ML-r²SCAN predicts that KO$_{4}$RhSn (Imma) has an electronic band gap at the r2SCAN level without SOC of 1.97 eV.

ML-r²SCAN gives Rb5KS3 (P2/m) an electronic band gap at the r2SCAN level without SOC of 2.36 eV.

ML-r²SCAN gives Li2CuNiRhSe6 (P-1) an electronic band gap at the r2SCAN level without SOC of 0.27 eV.

ML-r²SCAN gives As$_{2}$Ca$_{2}$CsRb (P4mm) an electronic band gap at the r2SCAN level without SOC of 1.95 eV.

ML-r²SCAN predicts that BiO$_{6}$Ra$_{2}$Tl (C2/m) has an electronic band gap at the r2SCAN level without SOC of 0.13 eV.

ML-r²SCAN predicts that Ca$_{4}$Cu$_{4}$S$_{9}$Se$_{3}$Y$_{4}$ (P$\bar{1}$) has an electronic band gap at the r2SCAN level without SOC of 1.49 eV.

ML-r²SCAN predicts that Cs$_{2}$F$_{5}$Li$_{3}$ (Ibam) has an electronic band gap at the r2SCAN level without SOC of 7.32 eV.

ML-r²SCAN gives C20H14I2O8 (P-1) an electronic band gap at the r2SCAN level without SOC of 2.74 eV.

ML-r²SCAN predicts that CsZnCl3 (Pnma, #62) has an electronic band gap at the r2SCAN level without SOC of 4.95 eV.

ML-r²SCAN gives ClDyI$_{2}$ (P2) (remark: 4f levels left out) an electronic band gap at the r2SCAN level without SOC of 3.18 eV.

ML-r²SCAN gives Br$_{3}$Tl (C2/m) an electronic band gap at the r2SCAN level without SOC of 1.77 eV.

ML-r²SCAN predicts that BaBr$_{4}$HSV (P1) has an electronic band gap at the r2SCAN level without SOC of 1.32 eV.

ML-r²SCAN gives BaGaInSe$_{4}$ (P4/nbm) an electronic band gap at the r2SCAN level without SOC of 2.08 eV.

ML-r²SCAN predicts that Cs3In4SbO9 (Pccm) has an electronic band gap at the r2SCAN level without SOC of 2.66 eV.

ML-r²SCAN predicts that K$_{2}$Nb$_{2}$P$_{2}$S$_{11}$ (P2$_{1}$/m) has an electronic band gap at the r2SCAN level without SOC of 1.67 eV.

ML-r²SCAN gives InLaLuO$_{7}$Sc (C2/m) an electronic band gap at the r2SCAN level without SOC of 3.08 eV.